Pmmn Ag3Sn(001) on Pm-3m ScF3(110) | ML-r2SCAN+rVV10 (remark: this method failed a lab check) | work of separation: 0.40 J/m^2
cubic ZnAl2O4(111) on rhombohedral Al4C3(0001) | ML-r2SCAN+rVV10 with HSE06 band edges | ΔEv (ZnAl2O4 relative to Al4C3): -2.38 eV
Ti4NbTe8 in C2/m, #12 | ML-r2SCAN | formation energy from the elements: -0.78 eV/atom
CsYZnTe3 in Cmcm | ML-r2SCAN and r2SCAN+rVV10 | static dielectric constant κ: 11.4
P-4m2 AlInAs2(100) [zincblende (110)] on R-3m NaErS2(10-14) | ML-r2SCAN+rVV10 with HSE06 band edges (remark: 4f levels left out) | ΔEv (AlInAs2 relative to NaErS2): 1.71 eV
Cs3Y3HfS8 in R-3m | ML-r2SCAN+rVV10 | electron band mass: 0.56 m₀
La0.59Al0.31Zn0.1O1.45 glass | ML-r2SCAN+rVV10 (remark: a learned potential made the glass) | density ρ: 5.45 g/cm^3
Sr3LiTi3CuCl3F18 in P21/m | ML-r2SCAN | shear modulus: 23.1 GPa
Ta(110)–SnO monolayer interface | ML-r2SCAN+rVV10 | unrelaxed work of adhesion: 1.74 J/m^2
BiZnI in C2/m, #12 | ML-HSE06 | estimated band-gap energy: 1.25 eV
double-layer Hf5As2Se4 | ML-r2SCAN+rVV10 (remark: this method failed a lab check) | work of separation: 0.390 J/m^2
BaZnSi2 in Imma, #74 | ML-r2SCAN | bulk modulus K: 61 GPa
cubic AgBr(100) on tetragonal TaBO4(110) | ML-r2SCAN+rVV10 with HSE06 band edges | ΔEv (AgBr relative to TaBO4): 3.34 eV
Sn0.61Ga0.29Sr0.1O1.755 glass | ML-r2SCAN+rVV10 (remark: a learned potential made the glass) | density ρ: 6.06 g/cm^3
ZrTc2Ge2Ru2 in Pnma | ML-r2SCAN | ωp: 2.48 eV
Au14TlSn in P4/mmm, #123 | ML-r2SCAN | ωp: 6.20 eV